# Values estimated by a neural network for possibly hypothetical materials (not simulated directly)

When Mo(110) on MgTiO3(0001) (ilmenite structure) is calculated with ML-r2SCAN+rVV10 with HSE06 band edges, the n-type barrier height is 0.6 eV.
When the (001) surface of Mg8Hg3BeS12 [P1, No. 1] is calculated with ML-r2SCAN, the VBM depth below vacuum is 6.5 eV.
We ran an ML model of a dielectric-dependent hybrid with spin–orbit coupling on a β-AlGaO3/β-Al0.75In0.5Ga0.75O3 heterostructure, coherently strained to (010)-oriented β-In0.5Ga1.5O3 (remark: this method failed a lab check) and found that its barrier height for electrons going from β-AlGaO3 to β-Al0.75In0.5Ga0.75O3 is -0.9 eV.
When amorphous Sb96Y4 oxynitride with 37% N is calculated with ML-HSE06 (remark: a learned potential made the glass), the estimated gap with tail states is 2.5 eV.
We ran ML-r2SCAN with HSE06's shift on glassy Hf–Al–Y–O (24.6 at.% Hf, 6.7 at.% Al, 3.9 at.% Y and 64.9 at.% O) (remark: a learned potential made the glass; this method failed a lab check) and found that its estimated optical gap E_opt from Tauc extrapolation is 5.6 eV.
When the (101) surface of MgFe4Ge6 [I-42m, No. 121] is calculated with ML-r2SCAN, the work function is 4.3 eV.
When the neutral point defect v_Te in ordered BaBi2Te5.5S0.5 [P-1, No. 2] (Te-rich regime) is calculated with ML-r2SCAN+rVV10, the ΔE_f is 0.6 eV.
We ran ML-r2SCAN+rVV10 on P63/mmc VP(10-10) on P2/c GdTaO4(11-1) (remark: this method failed a lab check) and found that its W_sep is 0.8 J/m².